Surrogate-model predictions

* hexagonal La<sub>2</sub>O<sub>3</sub>, titanium substituting for lanthanum next to phosphorus substituting for oxygen: ML-predicted HSE06 binding energy of the complex (energy cost of separating the pair) for P<sub>O</sub>[1-] + Ti<sub>La</sub>[1-] -> (P<sub>O</sub>–Ti<sub>La</sub>)[2-] 0.72 eV
* beta-CSi, indium substituting for silicon next to silver substituting for carbon: ML-predicted HSE06 binding energy of the complex (energy cost of separating the pair) for Ag<sub>C</sub>[0] + In<sub>Si</sub>[1-] -> (Ag<sub>C</sub>–In<sub>Si</sub>)[1-] 0.75 eV
* ordered Hf<sub>0.5</sub>Zr<sub>0.5</sub>O<sub>2</sub> (space group Pc, #7), sodium interstitial defect next to selenium substituting for oxygen, alloy with ordered site occupancy: ML-estimated HSE06 (remark: shallow levels aren't counted) (3+/5+) thermodynamic transition level above the valence band edge 1.05 eV
* baddeleyite-type HfO<sub>2</sub>, silicon substituting for hafnium next to phosphorus substituting for oxygen: estimated HSE06 (remark: shallow levels aren't counted) (1-/3+) thermodynamic transition level above the valence band edge 2.75 eV
* cubic O<sub>3</sub>Y<sub>2</sub> (space group Ia-3, #206), tellurium substituting for oxygen next to boron substituting for yttrium: ML-predicted HSE06 binding energy of the complex (energy cost of separating the pair) for B<sub>Y</sub>[0] + Te<sub>O</sub>[0] -> (B<sub>Y</sub>–Te<sub>O</sub>)[0] 1.96 eV
* GaInO<sub>4</sub>Zn (space group P2/m, #10), zinc vacancy next to zirconium substituting for gallium, alloy with ordered site occupancy: ML-predicted HSE06 binding energy of the complex (energy cost of separating the pair) for neutral pair from neutral constituents 2.49 eV
* wurtzite AlN (space group P6<sub>3</sub>mc, #186), vacancy-mediated lithium diffusion on the aluminum sublattice, q = -5: surrogate r²SCAN migration barrier 2.06 eV
* rhombohedral FOY (space group R-3m, #166), sulfur interstitial migration, q = 0: ML-estimated r²SCAN migration barrier 1.05 eV